Output of a DFT surrogate.

[ML-r2SCAN meta-GGA] triclinic ZnCr4HgS14 (P1): sub-gap reflectivity R = 0.238
[ML-PBEsol+U] rhombohedral Ca3MgIrO6 (R-3c): sub-gap reflectivity R = 0.186
[ML-HSE06 hybrid DFT] orthorhombic Sc3TaO7 (C2221): sub-gap reflectivity R = 0.120
[ML-HSE06 hybrid DFT] cubic Ca2V2O7 (Fd-3m): sub-gap reflectivity R = 0.200
[ML-HSE06 hybrid DFT] cubic K3BiO3 (P213): sub-gap reflectivity R = 0.0671
[ML-HSE06 hybrid DFT] CdAlBiTe (Pca21): sub-gap reflectivity R = 0.276
[ML-HSE06 hybrid DFT] CaLa2AcO6 (P-1): sub-gap reflectivity R = 0.121
[ML-r2SCAN meta-GGA] triclinic MgBiF5 (P-1): sub-gap reflectivity R = 0.0516